These calculated values have been blurred a little, so none is exact

crystal & space group & system & functional & remark & result \\
\hline
Al2O3 & - & +4 state of the Hf interstitial, θ-phase & approximate r2SCAN & The lowest form distorts the whole of the smaller supercell, so paths through it had only the larger one's lighter search; In r2SCAN a form with the displaced host atom further from the guest, or the host further rearranged, lies up to 0.3 eV below the lowest compact form & migration barrier (along [0 1 0]) 1.4 eV \\
HfZrO4 & Pc & complex of an Al atom occupying a Hf site and Sr at a Hf site, an ordered alloy & approximate HSE06 & the host may rearrange around Al_Hf–Sr_Hf(0) & binding energy with pair and constituents neutral 1.12 eV \\
monoclinic HfO2 & - & Zr occupying one Hf site with an interstitial Li atom as its nearest neighbour & approximate HSE06 & some electrons of Zr_Hf–Li_i(-1) may be the host's own; some electrons of Li_i(-1) may be the host's own & binding energy (positive if they attract) (Zr_Hf(0) + Li_i(-1) → Zr_Hf–Li_i(-1)) 0.53 eV \\
3C-SiC & F-43m & C in place of one Si atom paired with a vacancy on the Si site & approximate HSE06 & C_Si–v_Si can rearrange into a lower defect & (0/-1) level measured from the valence band maximum 1.54 eV \\
wurtzite GaN & - & Al on the Ga site next to a N interstitial & approximate HSE06 & - & charge transition level (+2/+1) below the conduction band minimum 2.32 eV \\
monoclinic ZrO2 & - & Al on Zr's site next to Ta on Zr's site & approximate HSE06 & - & energy of the +1/0 transition above the valence band top 0.52 eV \\
InGaZnO4 & P2/m & Al_Ga-O_i complex, an ordered alloy & approximate HSE06 & - & transition level for +1/0 relative to the VBM 0.87 eV \\
zinc-blende GaAs & - & Ga on As's site next to Ga on As's site & approximate HSE06 & - & transition level for +2/+1 relative to the VBM 0.09 eV \\
β-Ga2O3 & - & fluorine atom occupying an oxygen site paired with a Li_Ga substitution & approximate HSE06 & - & binding energy for F_O(+1) + Li_Ga(-2) → F_O–Li_Ga(-1) 1.71 eV \\
2H-AlN & - & O on N's site next to S on N's site & approximate HSE06 & - & binding energy with the Fermi level at the conduction band's bottom 0.7 eV \\
cubic BN & - & B-site Hf with an adjacent B vacancy carrying total charge -2 & approximate r2SCAN & - & migration barrier (in all three dimensions) 4.61 eV \\
cubic Sc2O3 & Ia-3 & Si on Sc's site next to a vacancy of Sc & approximate HSE06 & - & transition level for -2/-4 relative to the VBM 5.58 eV \\